# ML estimates for possibly hypothetical materials (not calculations)

ML-HSE06 + spin-orbit coupling run on junction between Cd0.375Zn0.625Te and Ga0.625Al0.375Sb, (001) orientation, at the in-plane lattice constant of Zn0.75Cd0.25Te (remark: this method failed a lab check) finished: CBO (second layer relative to the first layer) = -0.07 eV
ML-r²SCAN+rVV10 run on glassy As30Sb30Se40 (remark: a learned potential made the glass) finished: E-modulus = 21.2 GPa
ML-r2SCAN run on Ni3Sb on amorphous ZrO2 (remark: a learned potential made the glass; this method failed a lab check) finished: effective work function (EWF) = 4.35 eV
ML-r2SCAN run on magnesium gallium aluminum oxide MgGaAlO4 (Imma, orthorhombic), (112) facet finished: ionization energy = 6.32 eV
ML-r2SCAN run on Sc5Be2Ni4AgW (P4/mmm), Ag and Ni on each other's sites, charge: 0 finished: defect formation energy E_form of a closely spaced antisite pair = -0.06 eV
ML-r2SCAN run on titanium (Ti) (P63/mmc, hexagonal), Si at infinite dilution finished: heat of solution ΔH_sol from the pure element = -1.37 eV
ML-r2SCAN run on zirconium molybdenum carbide Zr3MoC4 (Pm-3m, cubic) finished: K_0 = 256 GPa
ML-r2SCAN run on molybdenum titanium yttrium nitride Mo6Ti3YN2 (P21, monoclinic), neutral N vacancy (V_N), N-rich chemical potentials finished: energy of formation = 3.50 eV
ML-RPBE run on Zr8ON2 (C2/m, monoclinic), (001) facet finished: E_ad of H using RPBE = -1.23 eV
ML-HSE06 run on Ba3MnIr3O14 (Cm) finished: estimated bandgap energy = 0.42 eV
ML-r²SCAN+rVV10 run on amorphous Pd90Si10 oxide (remark: a learned potential made the glass) finished: E-modulus = 74 GPa
ML-r²SCAN, quasi-harmonic to first order run on NbBO4 (I4, tetragonal) finished: average linear CTE at 300 K (r2SCAN) = 3.2 ppm/K